Surrogate-model predictions

* quartz-type GeO2, lanthanum–chlorine defect pair (La_Ge–Cl_O): estimated HSE06 binding energy (positive if they attract) (Fermi level at the conduction band's bottom) 1.1 eV
* alpha-GaN, niobium–arsenic defect pair (Nb_Ga–As_N): ML-HSE06 binding energy (positive if they attract) (between neutral defects) 0.45 eV
* Sc2O3 (Ia-3), interstitial cobalt diffusion, bixbyite, doubly positive: surrogate r²SCAN migration barrier 1.35 eV
* 2H-AlN, scandium–arsenic defect pair (Sc_Al–As_N): ML-estimated HSE06 (remark: shallow levels aren't counted) transition level below conduction band (+3/+2) 5.05 eV
* BAs (F-43m), Li migration by the vacancy mechanism, zinc-blende, on B's site, paired with a vacancy of B, charge +1: ML-estimated r²SCAN migration barrier 3.23 eV
* BeO (P63mc), Ge migration by the interstitial mechanism, wurtzite, charge 0: ML-predicted HSE06 migration barrier 1.09 eV
* h-BN (P63/mmc), lithium–aluminum defect pair (Li_B–Al_B): ML-predicted HSE06 binding energy (positive if they attract) (Al_B(0) + Li_B(-1) → Al_B–Li_B(-1)) 0.75 eV
* zinc-blende aluminum arsenide (F-43m), In dopant on an Al site paired with a Br dopant on an As site: estimated HSE06 binding energy (positive if they attract) (Br_As(0) + In_Al(0) → Br_As–In_Al(0)) 0.38 eV
* 4H-SiC (P63mc), Ti on Si's site next to interstitial Ni: ML-estimated HSE06 (remark: shallow levels aren't counted) transition level above valence band (+1/0) 1.02 eV
* ZB GaAs, tellurium–beryllium defect pair (Te_As–Be_Ga): estimated HSE06 binding energy (positive if they attract) (between neutral defects) 1.83 eV
* theta-Al2O3, sodium–lanthanum defect pair (Na_Al–La_Al): surrogate HSE06 (remark: shallow levels aren't counted) transition level above valence band (+1/0) 0.73 eV
* diamond cubic Si (Fd-3m), copper–sulfur defect pair (Cu_i–S_Si): ML-predicted HSE06 (remark: shallow levels aren't counted) transition level above valence band (+1/0) 0.83 eV
* GaP (F-43m), interstitial tungsten diffusion, zinc-blende, singly positive: ML-predicted HSE06 migration barrier 1.3 eV
* 2H-MoS2 (P63/mmc), F on S's site next to Re on Mo's site: ML-predicted HSE06 binding energy (positive if they attract) (Fermi level at mid-gap) 0.11 eV
* zinc-blende InP (F-43m), Mn on In's site next to Zn on In's site: ML-predicted HSE06 (remark: shallow levels aren't counted) transition level below conduction band (-1/-2) 0.54 eV
* β-Si3N4 (P63/m), potassium–lanthanum defect pair (K_i–La_Si): ML-estimated HSE06 (remark: shallow levels aren't counted) transition level above valence band (+1/0) 0.78 eV
* ZrSiO4 (I41/amd), oxygen–indium defect pair (O_Si–In_Si): surrogate HSE06 binding energy (positive if they attract) (In_Si(-1) + O_Si(-2) → In_Si–O_Si(-3)) -0.08 eV
* zinc-blende SiGe (F-43m), F on Si's site next to P on Si's site, an ordered alloy: estimated HSE06 binding energy (positive if they attract) (F_Si(-1) + P_Si(+1) + e⁻ → F_Si–P_Si(-1)) 0.88 eV
* rhombohedral LaAlO3, titanium–phosphorus defect pair (Ti_La–P_Al): ML-HSE06 binding energy (positive if they attract) (between neutral defects) 0.56 eV
* zinc-blende CdTe, molybdenum–germanium defect pair (Mo_Cd–Ge_Cd): ML-HSE06 binding energy (positive if they attract) (Ge_Cd(+2) + Mo_Cd(+1) → Ge_Cd–Mo_Cd(+3)) -0.43 eV
* monoclinic Ga2O3, gallium–vacancy defect pair (Ga_i–V_O): ML-HSE06 binding energy (positive if they attract) (v_O(0) + Ga_i(+3) → v_O–Ga_i(+3)) 1.1 eV
* rutile SnO2 (P42/mnm), Si on Sn's site next to Ta on Sn's site: ML-estimated HSE06 binding energy (positive if they attract) (Fermi level at the valence band's top) -0.07 eV
* HfZrO4 (Pc), Te on O's site next to W on Hf's site, an ordered alloy: ML-estimated HSE06 binding energy (positive if they attract) (Te_O(-2) + W_Hf(-3) → Te_O–W_Hf(-5)) 1.25 eV
* Ge (Fd-3m), interstitial chromium diffusion, diamond-cubic, doubly positive: ML-r²SCAN migration barrier 0.52 eV